Surrogate-model predictions (not calculations):

| Formula | Theory | Interface energy E_int [J m⁻²] |
|---|---|---|
| TaB/BP(110) Schottky junction | ML-r2SCAN | 2.50 |
| TaAl3/3C-SiC(110) Schottky junction | ML-r2SCAN | 2.51 |